The numbers that follow are not calculations or measurements: all are machine-learned estimates of what the specified method would give. Some random noise has been added.

Our ML-estimated r²SCAN estimate of the best-site segregation energy for an interface between HfGe2 and Si (110) containing Pt at an interstitial site (remark: an idealized interface) is -2.72 eV.
For S substituting for Si in the interfacial region of W (bcc)/Si (110) (remark: an idealized interface), the segregation energy (minimum dopant energy over interface sites minus its energy within the semiconductor) at the ML-estimated r²SCAN level of theory is -2.48 eV.
In the ML-estimated r²SCAN description of one Cu atom in an interstitial position in the interfacial region of Y3Si5/Ge (111) (remark: an idealized interface), the interface segregation energy (lowest-energy interface site minus semiconductor bulk site) is -0.8 eV.
Q: What is the ML-estimated r²SCAN dopant segregation energy for substitutional As on the Ge site at the amorphous TiZrO4/Ge (001) interface (remark: an idealized interface; a learned potential made the glass)? A: about -0.5 eV.
In the case of interstitial Na at the interface of Si (110) with an overlayer of Pt2Si (remark: an idealized interface), the interface segregation energy from ML-estimated r²SCAN is -0.8 eV.
In the case of Se at a site normally held by Si at the interface between IrSi and SiGe (001) (remark: an idealized interface), the bulk-to-interface segregation energy from ML-estimated r²SCAN is -2.1 eV.
In this work, the interfacial segregation energy (energy at the preferred interface site, taking the semiconductor interior as zero) for the Mo_i defect at the buried interface of ZrGe-covered Ge (001) (remark: an idealized interface) at the ML-estimated r²SCAN level is -2.9 eV.
Entry for the amorphous Al0.5Ca0.5O0.91N0.23/Si3Ge (001) interface with a substitutional Zn atom (remark: an idealized interface; a learned potential made the glass): ML-estimated r²SCAN segregation energy per dopant atom = -0.3 eV.
